C₁₉H₁₉FeO (P2₁) by ML-r2SCAN+rVV10 → CBM effective mass 13.9 m_e
ErIrLa₂ (Immm) by ML-r2SCAN, quasi-harmonic to first order → average linear CTE at 300 K (r2SCAN) 9.6 ppm/K
MoMn₄Al(1 0 0) surface (F-43m) by ML-r2SCAN meta-GGA → electron work function 4.17 eV
amorphous magnesium silicon oxynitride (Mg₀.₉₁Si₀.₀₉O₀.₄₄₇N₀.₄₂₉) by ML-r2SCAN+rVV10 (remark: a learned potential made the glass) → ΔE_form -1.76 eV per atom
ScTl₂InO₆ (C2) by ML-r2SCAN+U and HSE06 → ε_s 17.6
interface of GaAs₀.₁₈₇₅P₀.₈₁₂₅ with In₀.₀₆₂₅Al₀.₉₃₇₅P, (001) orientation, at the in-plane lattice constant of AlP by ML-HSE06 + spin-orbit coupling (remark: this method failed a lab check) → conduction-band offset (second layer minus the first layer) -0.56 eV
Al(111) on LaScO3(001) (orthorhombic perovskite structure) by ML-r2SCAN+rVV10 (remark: this method failed a lab check) → ideal work of separation (W_sep) 1.31 J m-2
Mg2HgCdS4 (Pmm2) by ML-r2SCAN+rVV10 → lattice contribution to the thermal conductivity at 300 K (directional average, single isotope per element, r2SCAN + BTE) 3.07 W m⁻¹ K⁻¹
Cd3Y2Sn2SiN8 (Pc), (010) surface by ML-r2SCAN meta-GGA → surface energy σ 1.39 J m-2
amorphous silicon aluminum oxynitride (Si₀.₈₄Al₀.₁₆O₀.₇₈₇N₀.₇₅₆) by ML-r2SCAN+rVV10 (remark: a learned potential made the glass) → ΔE_form -1.97 eV per atom
La(SeO₃)F (P2₁/m) by ML-r2SCAN meta-GGA → hole effective mass m_h* 2.92 m_e
SrCrCd₃RuO₈ (P-1) by ML-r2SCAN+U → CBM effective mass 2.9 m_e
CuMg₈Zn₆AlTe₁₆ (I-42m) by ML-r2SCAN meta-GGA → estimated E_gap 1.82 eV
NbNi₃/InGaP₂(001) Schottky contact by ML-r2SCAN with HSE06 band edges (remark: this method failed a lab check) → Φ_Bn 0.83 eV
V5B2Cu4 (P63/mmc), (10-11) surface by ML-r2SCAN meta-GGA → surface energy σ 2.52 J m-2
CaTiGeO₅ (Pm) by ML-r2SCAN meta-GGA → lattice contribution to the thermal conductivity at 300 K (directional average, single isotope per element, r2SCAN + BTE) 4.2 W m⁻¹ K⁻¹
amorphous Si62Al20Ni18 oxide by ML-r2SCAN with HSE06's shift (remark: a learned potential made the glass; this method failed a lab check) → estimated E_Tauc 5.26 eV
MgNb₂C(10-12) surface (P6₃/mmc) by ML-r2SCAN meta-GGA → r2SCAN-calculated oxygen adsorption energy ΔE_O -3.15 eV
Y₃Zn₂Ge₂ (C2/m) by ML-r2SCAN meta-GGA → formation energy -0.73 eV per atom
TiSnSb₄Se₅S₅(0 0 1) surface (P2/m) by ML-r2SCAN+rVV10 → VBM depth below vacuum 5.72 eV
MgBeAl₂Si₂N₆ (P1) by ML-r2SCAN meta-GGA → ε_s 8.8
Ag₂BeGeS₄ (I-4), N-for-S substitution (NS) by ML-HSE06 hybrid DFT (remark: further charges may be stable) → ε(0/-) − E_v 0.51 eV
R-3m RbSmSe2(0001) on Fd-3m Si(110) by ML-r2SCAN+rVV10 with HSE06 band edges (remark: 4f levels left out) → valence-band offset (film minus the substrate) 0.29 eV
Y₄GeS₂(0 2 3) surface (Cmcm) by ML-r2SCAN meta-GGA → electron work function 3.07 eV